## NdLaSrO<sub>4</sub> [R3, no. 146], V<sub>La</sub><sup>0</sup>, La-rich
ML-r2SCAN results
defect formation enthalpy ΔH<sub>f</sub>: 12.02 eV

## Ga<sub>2</sub>RuMg [P2<sub>1</sub>/c, no. 14], magnesium vacancy migration, path: the easiest
ML-HSE06 on a learned potential's paths results
migration energy ΔE<sub>m</sub>: 1.55 eV

## monolayer tungsten diselenide/yttrium(10-10) interface
ML-r2SCAN+rVV10 with HSE06 band edges results
remark: this method failed a lab check
electron barrier height: 0.84 eV

## TaHfGeC [P-6m2, no. 187]
ML-r2SCAN results
ΔE<sub>f</sub>: -0.71 eV/atom

## Zn2P2O7 [C2/m], (100) surface, from the bulk band edges
ML-r2SCAN results
VBM depth below vacuum: 8.02 eV

## Au<sub>3</sub>P<sub>11</sub> [Cm, no. 8], gold vacancy migration, ion charge: 2, path: the easiest
ML-r2SCAN+rVV10 on a learned potential's paths results
migration energy ΔE<sub>m</sub>: 0.90 eV

## ZnW<sub>2</sub> [Pnma, no. 62]
ML-r2SCAN results
ΔE<sub>f</sub>: 0.12 eV/atom

## Rh<sub>3</sub>Ta/silica gate stack
ML-r2SCAN results
remark: a learned potential made the glass
unrelaxed work of adhesion: 0.83 J m⁻²

## C<sub>10</sub>H<sub>11</sub>NO<sub>8</sub>Zn [P2<sub>1</sub>, no. 4]
ML-r2SCAN results
ε<sub>inf</sub>: 2.80

## amorphous Al55Sr24Mg21 oxide
ML-r2SCAN results
remark: a learned potential made the glass
static k value: 9.7

## monolayer tin monosulfide/palladium(110) interface
ML-r2SCAN+rVV10 results
rigid work of separation: 3.01 J m⁻²

## Mg<sub>2</sub>HoYbGe<sub>2</sub> (001) surface [I4mm, no. 107]
an ML model of the study of adsorption in HSE06+D4 (starting from r2SCAN+rVV10's structures) results
adsorption energy ΔE_H calculated with HSE06+D4: -0.46 eV

## melt-quenched amorphous Fe<sub>82</sub>Te<sub>9</sub>Ca<sub>5</sub>Co<sub>4</sub>
ML-r2SCAN results
remark: a learned potential made the glass; the modulus is about 15% above a fully relaxed glass's
Young's modulus of elasticity: 100 GPa

## monolayer zirconium nitride chloride/tantalum nitride (110) interface
ML-r2SCAN+rVV10 with HSE06 band edges results
remark: this method failed a lab check
electron barrier height: -0.21 eV

## boron arsenide [P6<sub>3</sub>mc, no. 186], B<sub>As</sub>
ML-HSE06 results
remark: further charges may be stable
trap level E<sub>t</sub> − E<sub>v</sub> (0/-1): 0.16 eV

## Sn<sub>3</sub>Ga<sub>2</sub>Ca<sub>3</sub>O<sub>12</sub> [C2/m, no. 12]
ML-r2SCANh results
ε<sub>inf</sub>: 3.43

## CaHf0.75Sn0.25O3/SrSnO3 on Ba0.5Pb0.5Sn0.5Ti0.5O3(001)
an ML model of a dielectric-dependent hybrid + SOC results
remark: this method failed a lab check
valence band offset of the first layer with respect to the second layer: 0.20 eV

## cubic boron nitride (110) with a ScPdSb(110) overlayer
ML-r2SCAN+rVV10 with HSE06 band edges results
valence band offset of the film with respect to the substrate: 3.15 eV

## Sn<sub>2</sub>NpK<sub>3</sub>S<sub>6</sub> [C2/m, no. 12]
ML-HSE06 results
predicted band gap: 0.20 eV

## Al<sub>2</sub>Cs<sub>15</sub>B<sub>3</sub>Te<sub>15</sub> [P4<sub>1</sub>, no. 76]
ML-r2SCAN+rVV10 results
m<sub>e</sub>*: 2.32 mₑ

## Zn0.375Mg0.625S0.5Te0.5/InP on GaAs0.375Sb0.625(001)
ML-HSE06 + SOC results
remark: this method failed a lab check
conduction band offset of the second layer with respect to the first layer: -0.90 eV

## La<sub>2</sub>PSe [R-3m, no. 166]
ML-r2SCAN results
ΔE<sub>f</sub>: -2.14 eV/atom

## ordered W<sub>0.5</sub>Mo<sub>0.5</sub>S<sub>2</sub> [Cmm2, no. 35], Re<sub>Mo</sub>
ML-r2SCAN+rVV10 with HSE06 band edges results
remark: further charges may be stable
trap level E<sub>t</sub> − E<sub>v</sub> (+1/0): 1.13 eV

## antifluorite dimagnesium carbide, Mg<sub>i</sub>
ML-r2SCAN with HSE06 band edges results
remark: further charges may be stable
trap level E<sub>t</sub> − E<sub>v</sub> (+1/0): 1.36 eV

## W3MoSe4S4 [P-6m2]
ML-r2SCAN and r2SCAN+rVV10 results
ε<sub>inf</sub>: 11.7

## Al<sub>4</sub>Cd<sub>7</sub>CaAs<sub>4</sub>S<sub>8</sub> (221) surface [Cm, no. 8]
ML-r2SCAN+rVV10 results
specific surface energy: 0.65 J m⁻²

## ZnGaSbSe [R3m], Li on Zn's site, in the growth that favours it most
ML-r2SCAN+rVV10 with HSE06 band edges results
remark: further charges may be stable
formation energy with the Fermi level at midgap: 0.07 eV

## Nb<sub>2</sub>Na<sub>10</sub>Se<sub>4</sub>Br<sub>3</sub>Cl<sub>3</sub>O<sub>15</sub> [P312, no. 149]
ML-r2SCANh results
ε<sub>inf</sub>: 2.81

## melt-quenched amorphous B<sub>2</sub>O<sub>3</sub>-La<sub>2</sub>O<sub>3</sub>-Nb<sub>2</sub>O<sub>5</sub>-BaO (25.9 mol% B<sub>2</sub>O<sub>3</sub>, 24.1 mol% La<sub>2</sub>O<sub>3</sub> and 22.4 mol% Nb<sub>2</sub>O<sub>5</sub>, balance BaO)
ML-r2SCAN results
remark: a learned potential made the glass
static k value: 15.5

## P6/mmm YSi2(10-10) on Fm-3m ZrC(100)
ML-r2SCAN+rVV10 results
remark: this method failed a lab check
W<sub>sep</sub>: 2.11 J m⁻²

## crystalline HfSnC<sub>2</sub>/hafnium silicate gate stack, with 4.5 O/nm² at the interface
ML-r2SCAN results
remark: a learned potential made the glass
unrelaxed work of adhesion: 1.91 J m⁻²

## Lu<sub>2</sub>SI<sub>4</sub> [C2/c, no. 15]
ML-r2SCAN results
modulus of elasticity in shear: 7.3 GPa